Properties predicted by machine learning for real and hypothetical materials (not calculations):

crystal	symmetry	theory	static electronic birefringence
Cs2LiInMo3O12	P1	ML-r2SCAN shifted to the HSE06 gap	0.0225
Au2YPuS4	P2/m	ML-r2SCAN+rVV10 shifted to the HSE06 gap	0.258